Compound & Functional & Remark & Interfacial work of separation [J m⁻²] \\
\hline
Cu2SnS3(010)/SiC2N4(110) & ML-r2SCAN+rVV10 & this method failed a lab check & 0.5 \\
Pt2B(10-10)/Sr3Ti2O7(001) & ML-r2SCAN+rVV10 & this method failed a lab check & 1.5 \\
SnO2(101)/MoSi2(001), lattice match 2 & ML-r2SCAN+rVV10 & this method failed a lab check & 3.1 \\
Cu6Sn5(100)/MgSe2(110) & ML-r2SCAN+rVV10 & this method failed a lab check & 1.1 \\
YSe(100)/TaP(101) & ML-r2SCAN+rVV10 & this method failed a lab check & 2.1 \\
CaCl2(100)/InSb(100) & ML-r2SCAN+rVV10 & this method failed a lab check & 0.4 \\
I-42d ZnSnP2(100) on Pbca PdS2(001) & ML-r2SCAN+rVV10 & this method failed a lab check & 0.4 \\
Amm2 BaTiO3(100) on Pmn21 Ag3PS4(100) & ML-r2SCAN+rVV10 & this method failed a lab check & 0.7 \\
HfH2(101)/ScPd3(110) & ML-r2SCAN+rVV10 & this method failed a lab check & 3.2 \\
Tm2O2S(0001)/SrTiO3(100) & ML-r2SCAN+rVV10 & this method failed a lab check & 1.4 \\
In(101)/Bi2MoO6(100), lattice match 2 & ML-r2SCAN+rVV10 & this method failed a lab check & 0.7 \\
SrGa4O7(100)/Ni3Se2(10-11) & ML-r2SCAN+rVV10 & this method failed a lab check & 1.1 \\
SrSiO3(100)/ZrGeTe4(010) & ML-r2SCAN+rVV10 & this method failed a lab check & 0.3 \\
F-43m GaP(110) on Pbcm CaNb2O4(010) & ML-r2SCAN+rVV10 & this method failed a lab check & 0.9 \\
Pm-3n Nb3Pt(100) on R3m MoS2(0001) & ML-r2SCAN+rVV10 & this method failed a lab check & 1.8 \\
I4/mmm XeF2(101) on P63/mmc BaAgP(10-10) & ML-r2SCAN+rVV10 & this method failed a lab check & 1.8 \\